Machine-learning estimates, not calculations

According to ML-HSE06, Ca on Al's site next to Se on N's site in wurtzite AlN (P63mc) has an E<sub>b</sub> ((Ca<sub>Al</sub>–Se<sub>N</sub>) (q = 0) from Ca<sub>Al</sub> (q = -1) + Se<sub>N</sub> (q = +1), energy released on pairing) of 0.59 eV.

According to surrogate HSE06, the complex formed by a substitutional Si impurity at the O site and an interstitial Cu atom in C-type scandia has an E<sub>b</sub> (neutral pair from neutral constituents, energy released on pairing) of 2.95 eV.

At the ML-estimated HSE06 level, the complex formed by an interstitial Co atom and an interstitial Mn atom in silicon-I shows an E<sub>b</sub> ((Co<sub>i</sub>–Mn<sub>i</sub>) (q = +1) from Co<sub>i</sub> (q = +1) + Mn<sub>i</sub> (q = 0), energy released on pairing) of 0.47 eV.

According to ML-predicted HSE06, the complex formed by a substitutional As impurity at the O site and a substitutional Na impurity at the Mg site in rocksalt magnesium oxide has an E<sub>b</sub> ((As<sub>O</sub>–Na<sub>Mg</sub>) (q = +4) from As<sub>O</sub> (q = +5) + Na<sub>Mg</sub> (q = -1), energy released on pairing) of 2.81 eV.

At the surrogate HSE06 level, the complex formed by Ga on the As site and a substitutional Mg impurity at the Ga site in zincblende gallium arsenide (F-43m) shows an E<sub>b</sub> ((Ga<sub>As</sub>–Mg<sub>Ga</sub>) (q = +1) from Ga<sub>As</sub> (q = +1) + Mg<sub>Ga</sub> (q = -1) + h⁺, energy released on pairing) of 0.84 eV.

At the ML-estimated HSE06 level, the complex formed by a substitutional As impurity at the N site and an interstitial Cr atom in wurtzite gallium nitride (P6<sub>3</sub>mc) shows an E<sub>b</sub> (neutral pair from neutral constituents, energy released on pairing) of 0.4 eV.

According to ML-predicted HSE06, the complex formed by a substitutional Cu impurity at the Zr site and an interstitial Fe atom in monoclinic zirconium dioxide has an E<sub>b</sub> ((Cu<sub>Zr</sub>–Fe<sub>i</sub>) (q = -1) from Cu<sub>Zr</sub> (q = -2) + Fe<sub>i</sub> (q = +1), energy released on pairing) of 1.86 eV.

At the ML-predicted HSE06 level, the complex formed by a substitutional Sc impurity at the Al site and an interstitial Be atom in alpha-aluminum oxide shows an E<sub>b</sub> ((Sc<sub>Al</sub>–Be<sub>i</sub>) (q = +2) from Sc<sub>Al</sub> (q = 0) + Be<sub>i</sub> (q = +2), energy released on pairing) of 0.23 eV.